Machine-learning estimates (not first-principles results).

At the ML-r²SCAN level, TaRe3C2 (P-6m2, no. 187) shows an E_f of -0.15 eV/atom.
At the ML-r²SCAN+rVV10 level, amorphous Hf-Si-O-N (cation ratio Hf:Si = 87:13, N/(N+O) = 0.5) (remark: a learned potential made the glass) shows a modulus of elasticity of 163 GPa.
According to ML-r²SCAN, Fe at infinite dilution in metallic silver (Pm-3n, no. 223) has a solution energy relative to the elemental solute of 1.24 eV.
At the ML-r²SCAN+rVV10 level, amorphous InSnGeOx (In:Sn:Ge = 58:35:7) (remark: a learned potential made the glass) shows a modulus of elasticity of 113 GPa.
According to ML-r²SCAN with HSE06's shift, amorphous Si–As–Sb–Se (8 at.% Si, 23 at.% As, 41 at.% Sb and 28 at.% Se) (remark: a learned potential made the glass; this method failed a lab check) has an estimated optical band gap (Tauc) of 0.59 eV.
At the ML-r²SCAN+rVV10 with HSE06 band edges level, a LiI(110)/LiF(100) junction shows a valence band offset E_v(LiI) − E_v(LiF) of 4.49 eV.
At the ML-r²SCAN+rVV10 level, K3Ca3Y2AgHgSb6 (P1) shows an electron effective mass of 0.61 mₑ.
At the ML-r²SCAN+rVV10 level, (HXe)(CN) (R3m, no. 160) shows a hole effective mass of 1.75 mₑ.